A fitted model's guesses for possibly hypothetical materials (not first-principles results):

Calculations on RbZnF3 (Pm-3m) with ML-r2SCAN meta-GGA yield an electron polaron effective mass of 0.92 mₑ.

With ML-r2SCAN meta-GGA, we obtain for Bi11Zr20Sb (Amm2) a CIELAB lightness of 75.7.

Calculations on K2SnF6 (P21/c) with ML-r2SCAN meta-GGA yield a Fröhlich coupling constant α for electrons of 6.0.

With ML-r2SCAN meta-GGA, we obtain for NaHSeO4 (P2_1/c) (at 300 kelvin) a C_V of 2.17 MJ/(m³ K).